Estimated by a model fitted to DFT

| Formula | Space group | System | Method | Remark | Result |
|---|---|---|---|---|---|
| 2H-AlN | - | Mn_Al–Vac_Al pair | estimated DFT-HSE06 | - | binding energy (positive if they attract) (Mn_Al(-1) + v_Al(-3) → Mn_Al–v_Al(-4)) -1.37 eV |
| wurtzite GaN | - | C_N–Cu_i pair | surrogate DFT-HSE06 | - | binding energy (positive if they attract) (C_N(-1) + Cu_i(+1) → C_N–Cu_i(0)) 1.05 eV |
| m-HfO2 | - | As_O–Na_i pair | estimated DFT-HSE06 | shallow levels aren't counted | transition level above valence band (+2/0) 2.2 eV |
| C1 Si1 | P6_3mc, No. 186 | vacancy-mediated magnesium diffusion on the carbon sublattice, 4H, charge state +2 | ML-DFT-r2SCAN | - | migration barrier 4.68 eV |
| α-quartz SiO2 | P3_221, No. 154 | N_O–Vac_Si pair | ML-estimated DFT-HSE06 | - | binding energy (positive if they attract) (N_O(-1) + v_Si(-2) → N_O–v_Si(-3)) 1.03 eV |
| cubic CdTe | - | Ca_Cd–Zr_Cd pair | ML-estimated DFT-HSE06 | - | binding energy (positive if they attract) (Ca_Cd(0) + Zr_Cd(+2) → Ca_Cd–Zr_Cd(+2)) 0.06 eV |
| beta-Ga2O3 | C2/m | Ag on Ga's site next to interstitial Mn | estimated DFT-HSE06 | - | binding energy (positive if they attract) (Ag_Ga(-2) + Mn_i(+1) → Ag_Ga–Mn_i(-1)) 1.41 eV |
| bixbyite Y2O3 | - | Cu_Y–Zn_Y pair | ML-estimated DFT-HSE06 | - | binding energy (positive if they attract) (Cu_Y(-1) + Zn_Y(-1) → Cu_Y–Zn_Y(-2)) 0.32 eV |